amorphous Zr0.8Hf0.2O1.45N0.36 on 4H-SiC; ML-r2SCAN with hybrid band edges (remark: a learned potential made the glass; this method failed a lab check); electron tunneling barrier: -0.1 eV
a-Sc0.7Ga0.3O1.5 in contact with InAs; ML-r2SCAN with hybrid band edges (remark: a learned potential made the glass; this method failed a lab check); electron tunneling barrier: 3.0 eV